Machine-learning estimates, not calculations

Cmce LaOS(201) on F-43m AlSb(110) was studied in ML-predicted r2SCAN+rVV10, where its work of separation W_sep equals 1 J/m2.
Within ML-predicted r2SCAN+rVV10, monoclinic Ga2O3(100) with a RuO2(100) overlayer (remark: this method failed a lab check: work of separation) is found to have a work of separation W_sep of 1.09 J/m2.
Within ML-predicted r2SCAN+rVV10, Ir(111) on top of andalusite-type Al2SiO5(101) (remark: this method failed a lab check: a work of adhesion's change between two substrates) is found to have a work of separation W_sep of 0.93 J/m2.
Within ML-predicted r2SCAN+rVV10, CoGa3(111) with a Mo(111) overlayer is found to have a work of separation W_sep of 3.94 J/m2.
Within ML-predicted r2SCAN+rVV10, NiAs(10-10) with a TiC(100) overlayer is found to have a work of separation W_sep of 1.58 J/m2.
Within ML-predicted r2SCAN+rVV10, HfC(100) with a Ta5B6(010) overlayer is found to have a work of separation W_sep of 4.72 J/m2.
Pb2ZrTiO6(110) [perovskite (100)] with a NiAl(110) overlayer was studied in ML-predicted r2SCAN+rVV10 (remark: this method failed a lab check: work of separation), where its work of separation W_sep equals 1.43 J/m2.
Within ML-predicted r2SCAN+rVV10, SrH2(100) with a CrSi2(10-10) overlayer is found to have a work of separation W_sep of 1.68 J/m2.